Approximate values from a learned model for real and hypothetical materials (not calculations):

ML-r2SCAN+rVV10 with HSE06 band edges gives a Ca_Zn center in orthorhombic Zn5Te4S (space group Imm2, #44) (growth conditions giving the lowest defect formation energy) (remark: further charges may be stable) an E_form (EF at midgap) of 1.01 eV.
ML-r2SCAN meta-GGA predicts that tetragonal Sr3FeRhO7 (space group I4mm, #107) has an ωp of 2.38 eV.
ML-HSE06 hybrid DFT gives CdAs8 (space group P-1) a predicted electronic band gap of 0.73 eV.
ML-r2SCAN+rVV10 gives a (102) slab of monoclinic BiGa3O6 (space group P2_1/c, #14) a specific surface energy of 1.07 J m-2.
ML-r2SCAN meta-GGA gives the Rh–Cu antisite pair in cubic CuRh (space group Pm-3m, #221) (charge: 0) a swap energy ΔE_swap for two nearby atoms of 0.35 eV.
ML-r2SCAN, quasi-harmonic to first order predicts that MnGe2 (space group P6222) has a direction-averaged linear expansion coefficient αL(300 K) computed with the r2SCAN functional of 21.3 ×10⁻⁶ K⁻¹.
ML-r2SCAN+rVV10 predicts that a (010) slab of monoclinic Mg2InTaN4 (space group Pc, #7) has an ionization potential (IP) of 4.85 eV.
ML-r2SCAN meta-GGA predicts that trigonal Ti4Al2CN (space group P-31m, #162) has a shear modulus of elasticity of 121 GPa.
ML-r2SCANh gives rhombohedral NdZnAsO (space group R-3m, #166) an ε(0) of 17.6.
an ML model of a dielectric-dependent hybrid with spin–orbit coupling gives the PbSnO3–CaHfxSn1−xO3 (x = 0.75) heterointerface, strained to NdScO3 (001) (remark: this method failed a lab check) a conduction band offset of the second layer with respect to the first layer of 2.57 eV.
ML-r2SCAN with HSE06 band edges predicts that a Si_Sb center in monoclinic Bi2CuSbO6 (space group P2_1/c, #14) (remark: further charges may be stable) has a transition level ε(1-/0) measured from the VBM of 0.65 eV.
ML-r2SCAN meta-GGA gives a (100) slab of monoclinic C7H5NO5Pb (space group P2_1/c, #14) (from the bulk band edges) an ionization potential (IP) of 5.90 eV.
ML-r2SCAN+rVV10 predicts that monolayer WSSe (S side down) on NbSe2 has an energy per unit area to separate the interface into unrelaxed slabs of 0.30 J m-2.
ML-r2SCAN meta-GGA gives trigonal LaFe3Si2 (space group P-31c, #163) an ωp of 3.35 eV.
ML-r2SCAN and r2SCAN+rVV10 gives monoclinic SbAs3Pb2O12 (space group C2/c, #15) an ε(0) of 17.4.
ML-r2SCANh predicts that monoclinic BaCa6Pd3O12 (space group C2, #5) has a predicted electronic band gap of 2.80 eV.
ML-r2SCAN meta-GGA gives a (310) slab of tetragonal Ba11Ni4CaO16 (space group I4/mmm, #139) a specific surface energy of 0.65 J m-2.
ML-r2SCAN meta-GGA predicts that Cu2ReAuF10 (space group P1) has an effective mass of electrons of 7.3 m_0.
ML-r2SCAN+rVV10 predicts that the (001) surface of La5IrSe4 (space group I4/m) has a specific surface energy of 0.74 J m-2.
ML-r2SCAN meta-GGA predicts that cubic Ag2GdZrO6 (space group Fm-3m, #225) has an ωp of 2.34 eV.
ML-r2SCAN+rVV10 with HSE06 band edges gives I4/mmm Sr2ZnN2(001) on Pc Ag2ZnSiS4(010) a valence band offset of the film with respect to the substrate of 2.04 eV.
ML-HSE06 with spin-orbit coupling where it matters, over all directions predicts that orthorhombic La4As2S9 (space group Pbcn, #60) has an effective mass of electrons of 1.38 m_0.
ML-r2SCAN meta-GGA predicts that a (100) slab of orthorhombic AgYBr4 (space group Cmmm, #65) has a specific surface energy of 0.09 J m-2.
ML-r2SCAN+U predicts that monoclinic Zn4Fe2O7 (space group C2/m, #12) has a mean linear CTE at 300 K of 5.3 ×10⁻⁶ K⁻¹.